Formula & Symmetry & Case & Method & Remark & Result \\
\hline
magnesium pyrophosphate(001) & C2/m & - & ML-DFT (r2SCAN) & - & E$_{surf}$ 0.94 J/m² \\
LaCu10Mo2 & Fmmm & - & ML-DFT (r2SCAN) & - & room-temperature resistivity 36.0 uOhm cm \\
Mn$_{5}$Si$_{3}$ & P-62c & - & ML-DFT (r2SCAN) & - & K$_{0}$ 135 GPa \\
Ag$_{2}$WZn(110) & Pmm2 & - & ML-DFT (r2SCAN) & - & workfunction 4.47 eV \\
Ba$_{2}$CaMoO$_{6}$ & R-3 & Li$_\text{Ca}$ defect & ML-r2SCAN with HSE06 band edges & further charges may be stable & acceptor ionization energy (0/1−) 0.97 eV \\
CuMg2AsS4 & Pmn21 & Y on Cu's site & an ML model of the study of a defect (r2SCAN, against HSE06's band edges) & further charges may be stable & ΔH$_{f}$ of the defect at E$_{F}$ = E$_{VBM}$ + E$_{g}$/2 in its most favorable growth limit 2.68 eV \\
bilayer B2S2O9 & - & - & ML-r2SCAN+rVV10 & this method failed a lab check & work of adhesion 0.239 J/m² \\
Ag$_{8}$CaCu$_{4}$Sr$_{2}$ & Cmmm & - & ML-DFT (r2SCAN) & - & Drude plasma energy ħΩ_p 5.24 eV \\
AsSeZr & Pmn2$_{1}$ & - & ML-r2SCAN+rVV10 & - & Drude plasma energy ħΩ_p 3.17 eV \\
AlGaSe$_{6}$Zn$_{3}$ & R3 & - & ML-DFT (r2SCAN) & - & lattice contribution to the thermal conductivity at room temperature (directional average, single isotope per element, r2SCAN + BTE) 6.7 W/m·K \\
CaCl$_{5}$CsHg & C2/c & - & ML-r2SCAN+rVV10 & - & m$_{e}$* 0.70 m_e \\
F-43m GaSb(110) on R-3m RbTmO2(0001), fit 2 & - & - & ML-r2SCAN+rVV10 with HSE06 band edges & 4f levels left out & VBO (GaSb − RbTmO$_{2}$) 0.19 eV \\
interface of β-In$_{2}$O$_{3}$ with β-AlIn$_{x}$Ga$_{1-x}$O$_{3}$ (x = 0.5) (substrate: β-Al$_{0.75}$Ga$_{1.25}$O$_{3}$(001)) & - & - & an ML model of a dielectric-dependent hybrid + spin-orbit coupling & this method failed a lab check & CBO (β-AlIn$_{0.5}$Ga$_{0.5}$O$_{3}$ − β-In$_{2}$O$_{3}$) 1.33 eV \\
amorphous Al77Mg18Y5 oxynitride with 32% N & - & - & ML-hybrid DFT (HSE06) & a learned potential made the glass & estimated bandgap energy with band tails included 3.76 eV \\
interface of Si$_{1-x}$Ge$_{x}$ (x = 0.5) with Al$_{x}$Ga$_{1-x}$As (x = 0.6875) (substrate: GaAs(001)) & - & - & ML-HSE06 + spin-orbit coupling & this method failed a lab check & CBO (Al$_{0.6875}$Ga$_{0.3125}$As − Si$_{0.5}$Ge$_{0.5}$) 0.38 eV \\
CeOTeTl & R3m & - & ML-r2SCAN+rVV10 & - & enthalpy of formation -2.01 eV/atom \\
NbO$_{5}$V & P4$_{2}$/m & - & ML-r2SCAN+U+rVV10 & - & K$_{0}$ 54 GPa \\
Al7In6GaAs2P12 & P1 & - & ML-r2SCAN+rVV10 & - & enthalpy of formation -0.53 eV/atom \\
film of TaC(100) (Fm-3m) on Ca$_{4}$Sb$_{2}$O(001) (I4/mmm) & - & - & ML-r2SCAN+rVV10 with HSE06 band edges & this method failed a lab check & Schottky barrier height for electrons 0.57 eV \\
PbF$_{2}$(110) (Fm-3m)/Si$_{3}$N$_{4}$(10-10) (P31c) interface & - & - & ML-r2SCAN+rVV10 & this method failed a lab check & interfacial work of separation 2.24 J/m² \\
Cu2(B2HO4)2(B2O4)·2H2O & P21/c & - & ML-r2SCAN+rVV10 & - & enthalpy of formation -1.82 eV/atom \\
AgNaO(001) & I4/mmm & - & ML-DFT (r2SCAN) & - & E$_{surf}$ 0.43 J/m² \\
InMnNd$_{3}$S$_{7}$ & P6$_{3}$ & - & ML-r2SCAN and HSE06 & - & static ε$_{r}$ 17.1 \\
Pt$_{3}$Sn(111) in contact with YOF(0001) & - & - & ML-r2SCAN+rVV10 with HSE06 band edges & - & Schottky barrier height for electrons 3.85 eV \\